Estimates, from a fitted model

Parameter used for GeSb — ML-estimated effective electron mass: 0.259 m_e
TmAlO3    ML-estimated high-frequency dielectric constant    4.07